Machine-learning estimates, not calculations

crystal & system & method & remark & result \\
\hline
bixbyite In2O3 & empty In lattice site paired with a single In vacancy at nearest-neighbour distance & ML-HSE06 & shallow levels aren't counted & -1/-3 ionization level above the VBM 2.29 eV \\
silicon & interstitial Cl next to interstitial Ni & surrogate HSE06 & - & binding energy (positive if they attract) (Cl_i(+1) + Ni_i(0) → Cl_i–Ni_i(+1)) 0.27 eV \\
antiferrodistortive SrTiO3 & In substituting for Ti in the first coordination shell of the La_Ti substitutional defect & ML-predicted HSE06 & - & energy lowering upon pairing, In_Ti(-1) + La_Ti(+1) → In_Ti–La_Ti(0) 0.09 eV \\
quartz-type GeO2 & first-neighbour pair formed by the Mo_Ge substitutional defect and substitutional Y on the Ge site & estimated HSE06 & - & complex binding energy for total charge +2 0.83 eV \\